Li₄NpAl₃CuSe₉ [Pnna], Se monovacancy by ML-r²SCAN+rVV10 with HSE06 band edges (remark: further charges may be stable) => (0/-1) charge transition level above the VBM 1.89 eV
melt-quenched amorphous Al₂₂La₉.₂Hf₇.₃O₆₁.₅ by ML-r²SCAN with HSE06's shift (remark: a learned potential made the glass; this method failed a lab check) => estimated optical gap E_opt from Tauc extrapolation 5.92 eV
amorphous iron-cobalt-boron (47 at.% Fe, 42 at.% Co and 11 at.% B) by ML-r2SCAN (remark: a learned potential made the glass; the modulus is about 15% above a fully relaxed glass's) => modulus of elasticity in tension 162 GPa
amorphous Hf52In48 oxide by ML-r2SCAN (remark: a learned potential made the glass) => ε(0) 18.0